# Neural-network predictions for materials that may not exist

With ML-r²SCAN, we obtain for Cu and Ag on each other's sites in Mn2Cu2Ag in P4/mbm (charge: 0) an energy to exchange two nearby atoms of 0.2 eV.